Surrogate-model predictions

We ran surrogate HSE06 on a nearest-neighbor pair of Zn at a Si site and Al replacing a Si atom in sinoite (Si2N2O) (remark: shallow levels aren't counted) and found that its depth of the -2/-3 level below the CBM is 3.43 eV.
When the 1NN complex of the V_O defect with the As-on-Sc substitution in bixbyite Sc2O3 is calculated with surrogate HSE06 (remark: shallow levels aren't counted), the -2/-3 level below the conduction band minimum is 0.45 eV.